{"compound": "Rb2UI2Cl4", "space_group": "I4/mmm, tetragonal", "method": "ML-r2SCAN+U+rVV10 shifted to the HSE06 gap", "real part of the complex refractive index at 589 nm": 1.79}